# Approximate values from a learned model for real and hypothetical materials (not simulated directly)

ML-r²SCAN run on GaN (10-10)–YPt3 interface finished: interface energy per unit area = 0.95 J m⁻²
ML-r2SCAN+rVV10 run on Tb10Hf3Cr3Se24 (space group P6_3/mmc) finished: bulk modulus K = 65 GPa
ML-r²SCAN run on crystalline Mo3OsN4 on amorphous ZrO2 with 4.5 O/nm² between them (remark: a learned potential made the glass; this method failed a lab check) finished: effective work function (EWF) = 4.89 eV
ML-r²SCAN run on amorphous Mg23.2Al11.6Si8.2O57 (remark: a learned potential made the glass) finished: predicted electronic gap counting tail states = 3.90 eV
ML-r²SCAN run on ScGaSiO5 (space group P-1), neutral vacancy on the Sc sublattice, Sc-rich finished: E_f = 14.95 eV
ML-r2SCAN+rVV10 run on Ba2Cu2NpSe5 (space group C2/m), temperature: 300 finished: Tr(κ_L)/3 of the isotopically pure material at room temperature (BTE, r2SCAN functional) = 1.99 W/m-K
ML-r²SCAN run on MnCu6Zn5 (space group Immm) finished: G = 43.3 GPa
ML-r²SCAN run on HfZrNi(110) slab (space group P4/nmm) finished: work function = 3.89 eV
ML-r2SCAN+rVV10 run on Pt (001) on TiO2 (110) (rutile type) (remark: this method failed a lab check) finished: work of separation (WoS) = 1.15 J m⁻²
ML-HSE run on Y3O4Cl (space group Cmcm), F on O's site (remark: further charges may be stable) finished: (0/1-) thermodynamic transition level above the valence band edge = 5.81 eV
ML-r²SCAN run on K2CdPt2O6 (space group C2/m) finished: electronic part of the relative permittivity (ε_el) = 4.67
ML-r2SCAN+rVV10 run on SmAg2BiTe4 (space group R-3m) finished: electron band mass = 0.30 m₀
ML-RPBE run on Ti6CrCo5Si2Ni5(110) slab (space group F222) finished: RPBE adsorption energy of C = 0.98 eV
ML-r2SCAN+rVV10 run on Sn2S3 (001) [Pnma]/NaCl (110) [Fm-3m] (remark: this method failed a lab check) finished: work of interfacial separation = 0.24 J m⁻²
ML-r2SCAN+D4 run on Sb2Po2Se (space group R-3m) finished: G = 19.0 GPa
ML-r2SCAN+rVV10 run on Ti3Mn3SnPb5O18 (space group Cc) finished: hole effective mass m_p* = 3.3 m₀
ML-r²SCAN run on Sn3Cu7Zn2 (space group R-3m) finished: plasma energy = 6.09 eV
ML-r²SCAN run on BaTi3Co5 (space group Cmcm) finished: formation energy = -0.08 eV atom⁻¹
ML-HSE run on Ag2Mg3F8 (space group C2/m) finished: predicted E_gap = 4.41 eV
ML-r²SCAN run on Nb15Zn2RuPt9 (space group I4/mmm) finished: predicted E_gap = 0.00 eV
ML-r²SCAN run on crystalline Hf3Au/a-ZrO2 gate stack, with 4.5 O/nm² at the interface (remark: a learned potential made the glass) finished: unrelaxed work of separation = 4.17 J m⁻²
ML-r²SCAN run on Rb2Ca2PtC6 (space group P1) finished: low-frequency dielectric constant = 12.4
ML-r2SCAN+rVV10 run on MoS2 (0001) [R3m]/InSe (0001) [P6_3/mmc] (remark: this method failed a lab check) finished: work of interfacial separation = 0.25 J m⁻²
ML-r2SCAN with hybrid band edges run on a-DyLaO3 deposited on 4H-SiC (remark: a learned potential made the glass; this method failed a lab check; 4f levels left out) finished: electron barrier height = -0.07 eV
ML-r2SCAN+rVV10 run on Rb2AgTaTe4 (space group Fddd) finished: bulk modulus K = 15.8 GPa
ML-r2SCAN+rVV10 run on CuPd (110) on scheelite-type LiYF4 (112) (remark: this method failed a lab check) finished: work of separation (WoS) = 0.53 J m⁻²
ML-DD-RSH-CAM run on CaCO3 (space group R-3c), N on O's site (remark: further charges may be stable) finished: (0/1-) thermodynamic transition level above the valence band edge = 5.25 eV
ML-r2SCAN with HSE06 band edges run on NiAs on GaAs(001) (remark: this method failed a lab check) finished: barrier height Φ_Bn = 0.77 eV
ML-r2SCAN+rVV10 with HSE06 band edges run on Fe (100) [Im-3m]/Sr3GaN3 (0001) [P6_3/m] interface (remark: this method failed a lab check) finished: barrier height Φ_Bn = -0.51 eV
ML-r²SCAN run on C3H14N2O11S2U (space group P-1) finished: Tr(κ_L)/3 of the isotopically pure material at room temperature (BTE, r2SCAN functional) = 1.22 W/m-K
ML-r²SCAN run on CaLa2Sb4Rh7 (space group P-6m2) finished: bulk modulus K = 129 GPa
an ML model of a dielectric-dependent hybrid+SOC run on BaSnO3/AgTaO3, (001) orientation, at the in-plane lattice constant of SrHf0.5Sn0.5O3 (remark: this method failed a lab check) finished: CBO (second layer − the first layer) = 0.86 eV